These calculated values have been blurred a little, so none is exact.

Modelling the LaOBr/WSe<sub>2</sub> vdW heterojunction (remark: this method failed a lab check: barrier for holes) with approximate r2SCAN+rVV10 with HSE06 band edges, one finds that the band offset VBM(WSe<sub>2</sub>) − VBM(LaOBr) is 2.78 eV.
The E(impurity at interface) − E(impurity in bulk Si) for an interfacial Zn_Ge or Zn_Si defect in the Si<sub>0.5</sub>Ge<sub>0.5</sub>/Si(110) heterostructure (0.6×10¹⁴ per cm²) (remark: the alloy is an ordered stand-in), according to approximate r2SCAN meta-GGA, is -0.41 eV.
The approximate HSE06 hybrid DFT data give the interfacial segregation energy relative to bulk In<sub>0.5</sub>Ga<sub>0.5</sub>As for F_i at the In<sub>0.5</sub>Ga<sub>0.5</sub>As/InP(001) heterointerface (1.43×10¹⁴ per cm²) as -0.2 eV.
When Ag<sub>i</sub> diffusion in cubic carbon (C) (Fd-3m, diamond-cubic, charge state +1) is treated with approximate HSE06 hybrid DFT, the three-dimensional migration energy is 4.2 eV.
If you need the three-dimensional migration energy for B migration by the vacancy mechanism in Ge (Fd-3m, diamond-cubic, on Ge's site, paired with a vacancy of Ge, charge -1) (remark: At the lowest form or the saddle a carrier is only weakly bound, and spreads over much of the supercell), approximate r2SCAN meta-GGA gives 2.19 eV.
As for a Ga<sub>Al</sub>-Ge<sub>Al</sub> pair in aluminum nitride (AlN), the metastable (+/0) charge transition level above the VBM with approximate HSE06 hybrid DFT comes out at about 5.10 eV.
The table lists the approximate r2SCAN+rVV10 with HSE06 band edges band offset VBM(SnSe<sub>2</sub>) − VBM(PtSe<sub>2</sub>) for the PtSe<sub>2</sub>/SnSe<sub>2</sub> vdW heterojunction (remark: this method failed a lab check: barrier for holes) as about -0.50 eV.
This section concerns GeS on PtSe2 (remark: this method failed a lab check: barrier for holes), whose band offset VBM(PtSe<sub>2</sub>) − VBM(GeS) in approximate r2SCAN+rVV10 with HSE06 band edges is 0.13 eV.
